Estimates, from a fitted model

# ML-estimated band gap E_g [electron volts]; ML-estimated bulk modulus K [gigapascals]; ML-estimated Debye temperature [kelvin]; ML-estimated highest optical mode frequency [THz]; ML-estimated thermal conductivity k [W/(m K)]
ErK3Ge2O7 = 4.95 65 356 25 1.94
Cs0.25Rb0.75InI3 = 2.09 11.8 101 5.1 0.312
GeC = 2.58 198 741 23 536
Ba2CdOs0.75Ru0.25O6 = 0.78 132 314 22 1.98
Ba3B2As4O16 = 5.18 66 368 33 2.09
Bi0.05Sb1.95S3 = 1.62 28.5 212 10 1.04
Ba0.85Mg0.15GdCuSe3 = 1.94 51 223 6.4 1.02
Al2Ge0.06Na2O6Sn0.94 = 4.65 90 502 25 3.37